Estimates, from a fitted model

For each compound: ML-estimated volume per atom [Å³ per atom]; ML-estimated compression modulus [GPa]; ML-estimated thermal expansion coefficient [×10⁻⁶ K⁻¹]; ML-estimated Young's modulus [GPa]; ML-estimated thermal conductivity [W/(cm K)]
AgC32Cs8F16: 16.86, 15.4, 29, 16.6, 0.0182
Pnma NaBaPO4: 13.97, 65, 19, 80, 0.0179
CsMn7O12: 11.05, 141, 11, 145, 0.0337
Ba2ScAsO6: 13.17, 155, 9, 242, 0.051
H8Li2NiO12W2: 9.63, 44.5, 19, 65, 0.0167
K4Sb2O5: 20.8, 24.5, 25, 33.7, 0.0160
BiCoDy4GaS10: 21.1, 67, 11, 80, 0.0092
Mn4Si5: 12.00, 164, 11, 282, 0.092
BaMgO8P2Rb2: 14.37, 65, 18, 92, 0.0174
C2/c F9Fe2LiPb: 12.68, 54, 16, 68, 0.0174
Br3H4LuO11: 13.04, 27.4, 32, 38.8, 0.0119
BaF6Hf: 14.55, 50, 18, 64, 0.0208
P4_2/mnm O6Ru2Te: 11.59, 173, 7.7, 180, 0.060
Cs2S11Ta9: 21.7, 56, 14, 83, 0.0251
Cu3Nb2S8Tl3: 23.9, 28.8, 16, 37.1, 0.0090
InK3O8V2: 15.62, 49.0, 21, 65, 0.0208
AgErSiS4: 21.4, 57, 9, 64, 0.0096
Y2Te2O7: 14.62, 88, 11, 106, 0.0221
Cl3HgO3S4: 22.3, 14.4, 28, 19.1, 0.0114
CaK2NiO8V2: 14.61, 61, 14, 78, 0.0203
AsEuSe6Sn2: 27.0, 33.6, 13, 40.7, 0.0072
Zr0.8648Cs0.0552S: 19.82, 103, 11, 134, 0.080
TiH9N3O4: 8.23, 27.2, 23, 37.5, 0.0185
Br3H6InO2Se: 17.33, 13.6, 28, 17.4, 0.0100
As4Cu3Na2O14: 12.44, 54, 11, 79, 0.0337
CaLu2Se4: 26.2, 60, 11, 69, 0.0209
CInTa2: 15.39, 206, 7.9, 252, 0.304
Cl2La2O4TeY2: 19.85, 65, 14, 83, 0.0217
EuGe6O8: 15.62, 56, 12, 75, 0.0259
Ca2Cl2O3Ti: 17.00, 54, 15, 71, 0.0289
Ca3.2Gd0.8Bi3: 31.5, 40.7, 16, 59, 0.0136
AsH5C2B2F6: 11.85, 8.4, 32, 11.2, 0.0146